Source of all values: a machine-learned model estimating the named method's output, not calculations or measurements. Some random noise has been added.

Within estimated r2SCAN, the interface segregation energy (referenced to the dopant inside the semiconductor, negative if the best interface site attracts it) for the TaGe2/Ge(111) interface with the Zr interstitial (remark: an idealized interface) comes to -3.0 eV.
Note on Se on a host lattice site at the boundary between Si(110) and a film of TiB (relaxed from COD 9008946) (remark: an idealized interface): segregation energy (dopant energy at the best interface site minus that inside the semiconductor) with estimated r2SCAN is -2.91 eV.
The table lists the estimated r2SCAN bulk-to-interface segregation energy for the Ta_i defect at the Si(111) face beneath a layer of ErAu (relaxed from COD 1510124) (remark: an idealized interface) as about -1.4 eV.
Our estimated r2SCAN estimate of the best-site segregation energy for Sb at a site normally held by Si sitting between the ZrGe film and the Si(100) surface (remark: an idealized interface) is -0.6 eV.
According to estimated r2SCAN, the bulk-to-interface transfer energy (dopant energy at the best interface site minus that in the semiconductor) for the W_i defect at the interface of Si(100) with an overlayer of WGe2 (remark: an idealized interface) equals -2.46 eV.
